Estimates for ideal, clean interfaces

## Zr₅Ge₃ (10-10) (P6₃/mcm) deposited on La₂Si₂O₇ (011) (P2₁/c)
estimated r2SCAN+rVV10 results
remark: this method failed a lab check: work of separation
ideal work of separation (W_sep): 1.6 J/m2